Neural-network predictions:

| crystal | symmetry | case | theory | remark | result |
|---|---|---|---|---|---|
| Li2Cu2SnO19 | Pmmn | - | ML-r2SCAN meta-GGA | - | predicted bandgap energy 0.18 eV |
| GaAs0.25Sb0.75/AlSb on GaSb(001) | - | - | ML-HSE06 + spin-orbit coupling | this method failed a lab check | valence band offset ΔEv (positive if lower in the second layer) 0.40 eV |
| amorphous B59Ca41 oxide | - | - | ML-r2SCAN+rVV10 | a learned potential made the glass | formation energy per atom (E_form) -2.93 eV atom⁻¹ |
| Ca4InGa | C2/c | - | ML-r2SCAN meta-GGA | - | predicted bandgap energy 0.00 eV |
| Mg2Co3O8(01-12) surface | R-3m | - | ML-r2SCAN meta-GGA | - | E_vac − E_VBM 6.23 eV |
| Li4Mo3S5 | P-1 | - | ML-r2SCAN meta-GGA | without LO-TO splitting | top zone-centre optical mode 457 1/cm |
| amorphous La0.36Zr0.3Al0.26Ba0.08Ox | - | - | ML-r2SCAN meta-GGA | a learned potential made the glass | static dielectric constant ε0 19.3 |
| silver titanate (Ag2TiO3) | P31m | - | ML-r2SCAN+rVV10 | - | shear modulus 22.4 GPa |
| ZnC4H2S4·2H2O(100) surface | P21/c | - | ML-r2SCAN+rVV10 | - | surface energy per unit area 0.16 J/m2 |
| InSb(P2O7)2 | Pna21 | - | ML-r2SCAN meta-GGA | - | heat of formation -2.17 eV atom⁻¹ |
| germanium carbide (GeC) | P63mc | cobalt replacing germanium | ML-r2SCAN meta-GGA | further charges may be stable | acceptor ionization energy (0/-) 1.35 eV |
| AgTaO3–KNbO3 heterointerface, (001) orientation, at the in-plane lattice constant of SrTiO3 | - | - | an ML model of a dielectric-dependent hybrid + spin-orbit coupling | this method failed a lab check | conduction band offset ΔEc (positive if lower in the first layer) -0.88 eV |
| Rb2AuZn2(0001) surface | P3m1 | - | ML-RPBE | - | Ead of H using RPBE 0.01 eV |
| Ca0.5Pb0.5Hf0.25Sn0.75O3/KTa0.5Nb0.5O3 on NaTa0.75Nb0.25O3(001) | - | - | an ML model of a dielectric-dependent hybrid + spin-orbit coupling | this method failed a lab check | conduction band offset ΔEc (positive if lower in the first layer) -1.77 eV |
| Zn2SiO4 | R-3 | (21-31) surface | ML-DFT (PBEsol) | - | E_vac − E_VBM 6.54 eV |
| Cs5KY9Ti2O19 | P1 | - | ML-r2SCAN meta-GGA | without LO-TO splitting | top zone-centre optical mode 634 1/cm |
| Ru alloyed with Cr (T = 400 K) | - | - | ML-r2SCAN meta-GGA | - | GB segregation free energy -0.19 eV |
| Au (111) contact to single-layer GeSe | - | - | ML-r2SCAN+rVV10 with HSE06 band edges | this method failed a lab check | n-type Schottky barrier height 1.18 eV |
| Cs2PaNpO6 | P4/mmm | - | ML-r2SCAN meta-GGA | - | electron band mass 9.7 m0 |
| C2H6N4O4PRb | Fdd2 | - | ML-HSE06 hybrid DFT | - | electronic part of the relative permittivity (εel) 2.47 |
| ZnAuF3 | Pmmm | V_Au migration, ion charge: 2, path: the easiest | ML-r2SCAN on a learned potential's paths | - | migration barrier 0.88 eV |
| Sr6HfZr2O12 | P42/ncm | - | ML-HSE06 hybrid DFT | - | predicted bandgap energy 5.04 eV |
| K9TiCu2Ag3Se6O29 | P-3m1 | - | ML-r2SCAN meta-GGA | - | predicted bandgap energy 0.31 eV |
| Zn5Te4S | Imm2 | nitrogen replacing sulfur | ML-HSE06 hybrid DFT | further charges may be stable | acceptor ionization energy (0/-) 0.03 eV |
| SrBaSbAs | P-4m2 | - | ML-r2SCAN+rVV10 | - | incompressibility 36.1 GPa |
| bilayer of TiSiTe | - | - | ML-r2SCAN+rVV10 | this method failed a lab check | work of separation 0.459 J/m2 |
| Ca3Si2Ag6GeTe9S3 | P222 | - | ML-r2SCAN+rVV10 | - | predicted bandgap energy 0.52 eV |
| BaCuFeF7 | C2 | - | ML-HSE06 hybrid DFT | - | electronic part of the relative permittivity (εel) 2.44 |
| Ta3La2 | I4/mmm | neutral lanthanum vacancy, La-rich conditions | ML-r2SCAN meta-GGA | - | ΔEf 1.95 eV |
| Mg7Cr22Se40 | C2 | (001) surface | ML-r2SCAN meta-GGA | - | surface energy per unit area 0.60 J/m2 |
| La4Te7(100) surface | P-42m | - | ML-r2SCAN+rVV10 | - | work function 4.03 eV |
| amorphous Si0.55Pb0.19Al0.15B0.11Ox | - | - | ML-r2SCAN+rVV10 | a learned potential made the glass | formation energy per atom (E_form) -2.73 eV atom⁻¹ |